## Zn2GeSiAs4 (I-4, no. 82), temperature: 300 K
ML-DFT-r2SCAN results
four-phonon percentage of the total scattering rate of heat-carrying phonons: 8.3

## BaAs3 (P21/c, no. 14), temperature: 300 K
ML-r²SCAN+rVV10 results
four-phonon percentage of the total scattering rate of heat-carrying phonons: 6.7

## CuO2 (Pa-3, no. 205), temperature: 300 K
ML-DFT-r2SCAN results
four-phonon percentage of the total scattering rate of heat-carrying phonons: 5.79

## SnBe2O6 (P-1, no. 2), temperature: 300 K
ML-r²SCAN+rVV10 results
four-phonon percentage of the total scattering rate of heat-carrying phonons: 8.3